{"formula": "BLaMo₂O₈", "sg": "No. 82", "xc": "ML-r2SCAN+U and HSE06", "static ε_r": 16}
{"formula": "Ca2TiGeW2O12", "sg": "Fmm2", "xc": "ML-DFT-r2SCAN", "predicted E_gap [eV]": 3.1}
{"formula": "Al₄GeC₄", "sg": "No. 62", "case": "temperature: 300", "xc": "ML-DFT-r2SCAN", "κ_L (avg., isotopically pure, 300 K, r2SCAN-BTE) [W/mK]": 16}
{"formula": "interface between Sb(0001) and tetragonal zirconia-structured ZrO₂(101)", "xc": "ML-r2SCAN+rVV10 with HSE06 band edges", "φ_Bn [eV]": 1.9}
{"formula": "SrCdO₂", "sg": "No. 123", "case": "(1 0 1) facet", "xc": "ML-DFT-r2SCAN", "surface energy per unit area [J/m^2]": 0.8}
{"formula": "BaCu₂P₄", "sg": "No. 139", "xc": "ML-DFT-r2SCAN", "Drude plasma frequency [eV]": 2.8}
{"formula": "Rb₃VO₃Se", "sg": "No. 161", "xc": "ML-DFT-HSE06", "predicted E_gap [eV]": 4.2}
{"formula": "La2Ti3Re2N4", "sg": "R-3", "xc": "ML-DFT-HSE06", "predicted E_gap [eV]": 0.0}